Estimates, from a fitted model

In ZnAlPS the ML-estimated melting point is 1990 K at room temperature.
NdScTeO₅ datasheet
ML-estimated melting point (typ.): 1700 kelvins
- the Gd-In-Co compound Gd₂₆In₉Co₈: ML-estimated melting point ~ 1100 K
"CsCa2H3Ru2F16","ML-estimated melting point","830 K"